# Values estimated by a neural network for possibly hypothetical materials (not first-principles results)

Formula	Method	Remark	Ideal work of separation [J/m2]
two-layer AgAlP<sub>2</sub>Se<sub>6</sub>	ML-r2SCAN+rVV10	this method failed a lab check	0.257
two-layer NbMoSe<sub>5</sub>	ML-r2SCAN+rVV10	this method failed a lab check	0.371
two-layer TaFe<sub>2</sub>Te<sub>3</sub>	ML-r2SCAN+rVV10	this method failed a lab check	0.340
two-layer Cu<sub>3</sub>Se<sub>2</sub>O<sub>6</sub>Cl<sub>2</sub>	ML-r2SCAN+rVV10	this method failed a lab check	0.270
two-layer FeNbS<sub>4</sub>	ML-r2SCAN+rVV10	this method failed a lab check	0.349
bilayer Ca3Cu2O4Br2	ML-r2SCAN+rVV10	this method failed a lab check	0.301
bilayer CuBr(OH)	ML-r2SCAN+rVV10	this method failed a lab check	0.389
two-layer CuI<sub>2</sub>Br	ML-r2SCAN+rVV10	this method failed a lab check	0.258
two-layer Y<sub>2</sub>TeO<sub>6</sub>	ML-r2SCAN+rVV10	this method failed a lab check	0.408
two-layer AlGeSe<sub>3</sub>	ML-r2SCAN+rVV10	this method failed a lab check	0.249
two-layer InSe	ML-r2SCAN+rVV10	this method failed a lab check	0.240
two-layer AlPI	ML-r2SCAN+rVV10	this method failed a lab check	0.225
bilayer PtBr2O6	ML-r2SCAN+rVV10	this method failed a lab check	0.495
bilayer TaRuS4	ML-r2SCAN+rVV10	this method failed a lab check	0.364
two-layer CaPO<sub>3</sub>F	ML-r2SCAN+rVV10	this method failed a lab check	0.300
two-layer TcTe<sub>2</sub>	ML-r2SCAN+rVV10	this method failed a lab check	0.329